Estimates for ideal, clean interfaces

* LiTl(100) deposited on Pt2Ge(10-10): estimated r²SCAN+rVV10 interfacial work of separation 2.27 J/m²